InAs1−xPx (x = 0.5)/aluminum arsenide, coherently strained to (001)-oriented InP by ML-HSE06 with spin–orbit coupling (remark: this method failed a lab check) -> valence band offset E_v(InAs0.5P0.5) − E_v(AlAs) 0.3 eV